Machine-learning estimates, not calculations

[ML-HSE06] Ge, V_{Ge}–Zn_{Ge}: binding energy of the complex for Zn_{Ge}[2-] + V_{Ge}[0] + h⁺ ⇌ (Zn_{Ge}-V_{Ge})[1-] (positive means attraction) = 1.28 eV
[estimated HSE06] β-Ga2O3, Be_{i}–C_{O}: binding energy of the complex for neutral pair from neutral constituents (positive means attraction) = 3.52 eV
[surrogate HSE06] zinc-blende GaAs (F-43m), Li on Ga's site next to N on As's site: binding energy of the complex for Li_{Ga}[2-] + N_{As}[0] ⇌ (Li_{Ga}-N_{As})[2-] (positive means attraction) = 0.67 eV
[ML-estimated HSE06] ordered Hf0.5Zr0.5O2 (#7), Y_{Hf}–Ca_{Hf}, atomically ordered alloy: binding energy of the complex for Ca_{Hf}[2-] + Y_{Hf}[1-] ⇌ (Ca_{Hf}-Y_{Hf})[3-] (positive means attraction) = -0.32 eV